Machine-learning estimates for possibly hypothetical materials (not simulated directly)

Compound & Symmetry & Method & Result \\
\hline
InVF5 & P21/c & ML-r²SCAN+U & m*_DOS,h 17.5 m0 \\
K2SrPd2O6 & C2/m & ML-DFT-r2SCAN & spacing of the two lowest CBs 0.29 eV \\
SrCa7Cu3PN6 & R3m & ML-r²SCAN+rVV10 & ρλ product along the best axis 40.9 ×10⁻¹⁶ Ω m² \\
Sb2IrO6 & Pbca & ML-r²SCAN+rVV10 & energy of cohesion 4.62 eV per atom \\